# Values estimated by a neural network for real and hypothetical materials

ordered In0.25Al1.75O3 (P-1), Al and In on each other's sites, charge: 0 by ML-DFT (r2SCAN) => site-exchange energy for two neighboring atoms -0.1 eV